Machine-learning estimates, not calculations

We ran ML-estimated r2SCAN on Au migration by the interstitial mechanism in LiTaO3 (R3c) (rhombohedral, charge +1) and found that its hopping barrier for long-range diffusion is 1.59 eV.